{"compound": "MgP2O4", "space_group": "P21, No. 4", "method": "ML-DFT-r2SCAN", "electronic contribution to the dielectric constant": 2.94}